Output of a DFT surrogate for materials that may not exist (not first-principles results):

amorphous Hf34Zr33Y33 oxide by ML-r2SCAN+rVV10 (remark: a learned potential made the glass) → Young's modulus 134 GPa
amorphous SiO2–Al2O3–TiO2–B2O3 (80 mol% SiO2, 8.3 mol% Al2O3, 8.9 mol% TiO2, 2.8 mol% B2O3) by ML-r2SCAN+rVV10 (remark: a learned potential made the glass) → Young's modulus 66 GPa
amorphous Y90Co7Ge3 by ML-DFT (r2SCAN) (remark: a learned potential made the glass; the modulus is about 15% above a fully relaxed glass's) → Young's modulus 38.9 GPa
amorphous Ga2O3–SiO2–WO3–GeO2 (60 mol% Ga2O3, 27.2 mol% SiO2, 6.4 mol% WO3, 6.4 mol% GeO2) by ML-r2SCAN+rVV10 (remark: a learned potential made the glass) → Young's modulus 91 GPa
amorphous Al38Si33Hf29 oxide by ML-r2SCAN+rVV10 (remark: a learned potential made the glass) → Young's modulus 111 GPa
amorphous Al36Hf35Fe29 by ML-DFT (r2SCAN) (remark: a learned potential made the glass; the modulus is about 15% above a fully relaxed glass's) → Young's modulus 118 GPa
amorphous B50H34N16 (density 2.088 g/cm³) by ML-r2SCAN+rVV10 (remark: a learned potential made the glass) → Young's modulus 215 GPa
amorphous Co49La17B13Fe21 by ML-DFT (r2SCAN) (remark: a learned potential made the glass; the modulus is about 15% above a fully relaxed glass's) → Young's modulus 87 GPa